ML-r²SCAN with spin–orbit coupling gives orthorhombic ordered Sr0.75Ca0.25Te (space group Cmmm) a valence spin splitting coefficient α of 0.000 eV Å. ML-r²SCAN+U predicts that Cu3V2O9 (space group C2/c) (at 300 K) has a frequency below which heat is carried (90%) of 217 cm-1.